{"compound": "BiAg3Se3", "space_group": "R-3", "method": "ML-r2SCAN+rVV10", "average electron effective mass [mₑ]": 0.275}
{"compound": "Bi2Ag5In3CdS11", "space_group": "P-1", "method": "ML-r2SCAN+rVV10", "average electron effective mass [mₑ]": 0.49}
{"compound": "MgGe2Te3", "space_group": "Immm", "method": "ML-r2SCAN+rVV10", "average electron effective mass [mₑ]": 0.173}
{"compound": "SnCdAg2Te4", "space_group": "I-42m", "method": "ML-HSE06 with spin–orbit coupling", "average electron effective mass [mₑ]": 0.076}